Surrogate-model predictions

With ML-predicted r2SCAN+rVV10, we obtain for rhombohedral MoS2 (0001) covered by Mg2PN3 (100) a separation work of 0.48 J/m2.
Calculations on the TaN (10−10) (tungsten carbide structure)–La (001) interface with ML-predicted r2SCAN+rVV10 (remark: this method has passed no lab check, and failed one on pairs that react) yield an ideal work of separation (W_sep) of 2.6 J/m2.
Calculations on Ge (110) covered by Fe3Al2Si4 (010) with ML-predicted r2SCAN+rVV10 (remark: this method failed a lab check: work of separation) yield a separation work of 2.58 J/m2.
With ML-predicted r2SCAN+rVV10, we obtain for TaN (11-20) [P-62m] covered by NbP (103) a separation work of 1.38 J/m2.
Calculations on the Zr-terminated CaZrO3 (010) (orthorhombic perovskite type)–Pb (111) interface with ML-predicted r2SCAN+rVV10 (remark: this method failed a lab check: a work of adhesion's change between two substrates) yield an ideal work of separation (W_sep) of 0.58 J/m2.
With ML-predicted r2SCAN+rVV10, we obtain for HfSi (001) covered by Hf5Si3 (0001) a separation work of 3.68 J/m2.
With ML-predicted r2SCAN+rVV10, we obtain for FeRh (100) covered by Y2C3 (100) a separation work of 2.55 J/m2.
With ML-predicted r2SCAN+rVV10, we obtain for SrPd2 (111) covered by Mg (0001) a separation work of 1.65 J/m2.
With ML-predicted r2SCAN+rVV10, we obtain for GdAlO3 (001) covered by hexagonal Co (10-10) (remark: this method failed a lab check: work of separation) a separation work of 1.74 J/m2.
Calculations on Ca2Si (100) covered by Nb3B4 (001) with ML-predicted r2SCAN+rVV10 (remark: this method failed a lab check: work of separation) yield a separation work of 2.23 J/m2.
With ML-predicted r2SCAN+rVV10, we obtain for hexagonal Co (10-10) covered by Ba3SnO (110) a separation work of 1.24 J/m2.
Calculations on LaN (100) covered by Ca2Ge (001) with ML-predicted r2SCAN+rVV10 yield a separation work of 0.84 J/m2.
Calculations on Zr3GeO8 (001) covered by TbHg (100) with ML-predicted r2SCAN+rVV10 (remark: this method failed a lab check: work of separation) yield a separation work of 3.38 J/m2.
Calculations on P6/mmm BaAg5(0001) on P-3m1 Co2AlSi2(01-11) with ML-predicted r2SCAN+rVV10 yield a separation work of 1.99 J/m2.
Calculations on TiAl3 (101) covered by Sb2Te (0001) with ML-predicted r2SCAN+rVV10 yield a separation work of 1.43 J/m2.
With ML-predicted r2SCAN+rVV10, we obtain for Fm-3m TbN(100) on C2/m MgMoO4(110) a separation work of 1.03 J/m2.
With ML-predicted r2SCAN+rVV10, we obtain for Ta2C (01-11) covered by CaTi2O4 (021) a separation work of 3.45 J/m2.
With ML-predicted r2SCAN+rVV10, we obtain for cubic TaN (100) covered by MgB2 (10-11) a separation work of 2.41 J/m2.
With ML-predicted r2SCAN+rVV10, we obtain for P63/mmc Zr(10-10) on Pm-3m CsPbF3(100) (remark: this method failed a lab check: work of separation) a separation work of 1.88 J/m2.
Calculations on Fm-3m Al(111) on R-3m RbDyS2(10-14) with ML-predicted r2SCAN+rVV10 (remark: this method failed a lab check: work of separation) yield a separation work of 0.78 J/m2.
Calculations on Pbcm PbO(100) on R3m Sb2TeSe2(0001) with ML-predicted r2SCAN+rVV10 yield a separation work of 0.31 J/m2.
Calculations on TiB (001) covered by CuAl2 (101) with ML-predicted r2SCAN+rVV10 yield a separation work of 3.67 J/m2.
With ML-predicted r2SCAN+rVV10, we obtain for Pm-3m BaMoO3(110) on P63/m Nb3S4(11-20) a separation work of 1.01 J/m2.
Calculations on AlInAs2 (100) [zincblende (110)] covered by Sn (100) with ML-predicted r2SCAN+rVV10 (remark: this method failed a lab check: work of separation) yield a separation work of 0.83 J/m2.